Surrogate-model predictions

compound & symmetry & system & theory & result \\
\hline
SiC & F-43m & Hf hopping via vacancies, 3C, on Si's site, paired with a vacancy of Si, charge -1 & estimated HSE06 & hopping barrier for long-range diffusion 4.5 eV \\
zinc-blende BAs & - & B-site Sr with an adjacent B vacancy, q = -4 & ML-r2SCAN & migration barrier 3.8 eV \\